1. Cr4AlAgSe8 (space group F-43m), at 300 K: ML-DFT (r2SCAN) isotopically pure lattice thermal conductivity 6 W/(m K)
2. Cd2RaP2 (space group P-3m1): ML-r²SCAN+rVV10 mean lattice thermal conductivity with one isotope of each element at 300 K by the Boltzmann equation in r2SCAN 4 W/(m K)
3. Rh2CaO4 (space group Cmcm), at 300 K: ML-DFT (r2SCAN) isotopically pure lattice thermal conductivity 23 W/(m K)
4. AlSnMgO4 (space group C2/c), at 300 K: ML-r²SCAN+U isotopically pure lattice thermal conductivity 11 W/(m K)
5. Sr2BaO3 (space group P-3m1): ML-DFT (r2SCAN) mean lattice thermal conductivity with one isotope of each element at 300 K by the Boltzmann equation in r2SCAN 4 W/(m K)
6. IrK2CsH6 (space group P1), at 300 K: ML-DFT (r2SCAN) isotopically pure lattice thermal conductivity 1.4 W/(m K)
7. BiK4BF12 (space group P65), at 300 K: ML-DFT (r2SCAN) isotopically pure lattice thermal conductivity 0.5 W/(m K)
8. LaCsO2 (space group R-3m): ML-DFT (r2SCAN) mean lattice thermal conductivity with one isotope of each element at 300 K by the Boltzmann equation in r2SCAN 4 W/(m K)
9. Lu4N2Te3 (space group Pnnm), temperature: 300: ML-DFT (r2SCAN) mean lattice thermal conductivity with one isotope of each element at 300 K by the Boltzmann equation in r2SCAN 2.3 W/(m K)
10. SnSc2O4F2 (space group Pnma): ML-DFT (r2SCAN) mean lattice thermal conductivity with one isotope of each element at 300 K by the Boltzmann equation in r2SCAN 6 W/(m K)
11. Li2BeCd2Cu4Ge3Te12 (space group R3), temperature: 300: ML-DFT (r2SCAN) mean lattice thermal conductivity with one isotope of each element at 300 K by the Boltzmann equation in r2SCAN 2.8 W/(m K)
12. NiZnMg6SeO7 (space group P4/mmm), at 300 K: ML-r²SCAN+U isotopically pure lattice thermal conductivity 16 W/(m K)
13. Nb2O5 (space group P2/m), at 300 K: ML-DFT (r2SCAN) isotopically pure lattice thermal conductivity 7 W/(m K)
14. SnGe2S3 (space group P3m1), temperature: 300: ML-r²SCAN+rVV10 mean lattice thermal conductivity with one isotope of each element at 300 K by the Boltzmann equation in r2SCAN 1.8 W/(m K)
15. SrYCuSe3 (space group Cmcm), at 300 K: ML-r²SCAN+rVV10 isotopically pure lattice thermal conductivity 2.0 W/(m K)
16. orthorhombic GaLiS2, at 300 K: ML-r²SCAN+rVV10 isotopically pure lattice thermal conductivity 12 W/(m K)